A fitted model's guesses for materials that may not exist

## Ca3Sc5Zr2N10 [C2/m], (100) surface
ML-r²SCAN results
surface energy per unit area: 1.03 J/m^2

## monoclinic ordered CaAl<sub>4.5</sub>In<sub>1.5</sub>Pd<sub>2</sub> [#12]
ML-r²SCAN results
formation energy from the elements: -0.55 eV atom⁻¹

## orthorhombic Sr<sub>2</sub>Ge<sub>2</sub>Si [#69]
ML-r²SCAN results
formation energy from the elements: -0.57 eV atom⁻¹

## rhombohedral Nb<sub>2</sub>Ba<sub>4</sub>TeO<sub>12</sub> [#160], lithium at an interstitial site, in the growth limit that most favours this defect
ML-r2SCAN with HSE06 band edges results
remark: further charges may be stable
energy of defect formation with the Fermi level at the gap centre: 0.85 eV

## Y2NiRu [Fm-3m]
ML-r²SCAN results
elastic shear modulus: 43.2 GPa

## monoclinic Y<sub>4</sub>Po<sub>3</sub>Ge<sub>3</sub>N<sub>6</sub> [#12], (111) slab
ML-r²SCAN results
surface energy per unit area: 0.62 J/m^2

## Ti [P6/mmm], dilute P solute
ML-r²SCAN results
E<sub>sol</sub> relative to the pure solute element: -1.91 eV

## C11H16N2O3 [P-1], (2-10) surface, from the bulk band edges
ML-HSE06 results
ionization energy: 6.10 eV

## Sr2MnZrO6 [Fm-3m]
ML-r²SCAN results
hole effective mass m<sub>h</sub>*: 2.02 m_e

## monoclinic SbInO<sub>4</sub> [#13], (102) slab
ML-r²SCAN results
surface energy per unit area: 1.36 J/m^2

## tetragonal Sr<sub>5</sub>Ta<sub>8</sub>P<sub>15</sub>Rh<sub>12</sub> [#123], (101) slab
ML-r²SCAN results
surface energy per unit area: 1.35 J/m^2

## Ta12As7 [P-6]
ML-r²SCAN results
plasma energy: 1.94 eV